* CrCo3Li4O8 (R-3m), neutral V_O center, O-rich conditions: ML-r2SCAN+U ΔEf 4.43 eV
* Zr2UYN4 (R3m), neutral V_N center, N-rich conditions: ML-DFT-r2SCAN ΔEf 4.09 eV